compound	symmetry	system	theory	remark	result
MnNpO4	Cmmm	-	ML-r2SCAN+U	-	bulk elastic modulus 146 GPa
In0.5Ga0.5P/In0.5Al0.125Ga0.375Sb on InP(110)	-	-	ML-HSE06 with spin–orbit coupling	this method failed a lab check	valence band offset (In0.5Ga0.5P relative to In0.5Al0.125Ga0.375Sb) -1.28 eV
La2(SeO4)3	C2/c	-	ML-DFT-r2SCAN	-	ΔHf -1.71 eV/atom
V3Sr4P3O19	P-1, no. 2	-	ML-DFT-r2SCAN	-	predicted energy gap 2.83 eV
Co4PuSr6Br4O12	I4/mmm, no. 139	-	ML-r2SCAN+U+rVV10	-	shear modulus of elasticity 41.9 GPa
Ce3Th3Po4O8	I4/mmm	-	ML-r2SCAN+rVV10	-	bulk elastic modulus 80 GPa
crystalline Zr3InN4 on an a-ZrO2 substrate	-	-	ML-DFT-r2SCAN	a learned potential made the glass	work of separation with slabs frozen at the interface geometry 2.25 J/m^2
Zr	P6/mmm, no. 191	dilute solid solution of nickel	ML-DFT-r2SCAN	-	dissolution energy from the elemental solute 0.53 eV
CsLaRu4Ga4	P4/mmm	-	ML-DFT-PBEsol	-	predicted energy gap 0.00 eV
VSc2TeO6	R-3m, no. 166	-	ML-r2SCAN+U	-	shear modulus of elasticity 50 GPa
Fm-3m Al(111) on P-43m Cu3NbSe4(110), fit 2	-	-	ML-r2SCAN+rVV10 with HSE06 band edges	this method failed a lab check	electron injection barrier 0.85 eV
PbSrBa2Te4	Pmma, no. 51	at 300 K	ML-r2SCAN+rVV10	-	phonon thermal conductivity of the isotopically pure crystal 1.76 W/(m K)
amorphous Co80Ti11B9	-	-	ML-DFT-r2SCAN	a learned potential made the glass; the modulus is about 15% above a fully relaxed glass's	elastic modulus 157 GPa
MgTi2N3	Pnma	(010) surface	ML-DFT-r2SCAN	-	workfunction 2.86 eV
melt-quenched amorphous Si17.7Zr12Ge3.7O66.7	-	-	ML-r2SCAN with HSE06's shift	a learned potential made the glass; this method failed a lab check	predicted optical gap E_opt from Tauc extrapolation 5.76 eV
ScBa3P3	Pnma, no. 62	-	ML-DFT-r2SCAN	-	ε(0) 18.0
NaLiTeSe	P21/c	-	ML-DFT-r2SCAN	-	ε∞ (r2SCAN) 7.17
Pd(001) on CuAlO2(01−12) (delafossite structure)	-	-	ML-r2SCAN+rVV10 with HSE06 band edges	-	electron injection barrier 2.07 eV
LaNi3	P4/mmm, no. 123	-	ML-DFT-PBEsol	-	electrical resistivity at 300 K 28.3 μΩ·cm
Nb3Pb/SiGe (110) contact	-	-	ML-r2SCAN with HSE06 band edges	this method failed a lab check	electron injection barrier 0.59 eV
GaSb/In0.1875Al0.625Ga0.1875Sb interface, pseudomorphic on In0.1875Ga0.8125Sb(001)	-	-	ML-HSE06 with spin–orbit coupling	this method failed a lab check	valence band offset (GaSb relative to In0.1875Al0.625Ga0.1875Sb) 0.31 eV
CaPbO2	Cm	-	ML-DFT-r2SCAN	-	ε∞ (r2SCAN) 5.35
Zn2Ge3O8	Pmn21, no. 31	-	ML-DFT-r2SCAN	-	electronic contribution to the dielectric constant 3.86
Ga4ScRbCTeSe5(010) surface	Cm, no. 8	-	ML-DFT-r2SCAN	-	ionization potential (IP) 5.58 eV